Estimated by a model fitted to DFT

When Ag occupying one Si site paired with N substituting for Si at nearest-neighbour distance in diamond cubic Si [Fd-3m] is calculated with ML-HSE06 (remark: shallow levels aren't counted), the energy of the +1/0 transition below the conduction band bottom is 0.95 eV.
We ran ML-estimated r2SCAN on the +2 state of Zr atom at an interstitial site in fluorite CaF2 and found that its kinetic barrier to long-range diffusion is 2.24 eV.
We ran ML-HSE06 on a complex of a single N interstitial and the Mg-on-Zr substitution at nearest-neighbour separation in HfZrO4 [Pc] (an ordered alloy) and found that its binding energy for Mg_Zr(-1) + N_i(+3) → Mg_Zr–N_i(+2) is 2.38 eV.
When a complex of Ti substituting for Hf and P on the O sublattice at nearest-neighbour separation in m-HfO2 is calculated with ML-predicted HSE06 (remark: shallow levels aren't counted), the -1/-2 level, VBM-referenced is 4.32 eV.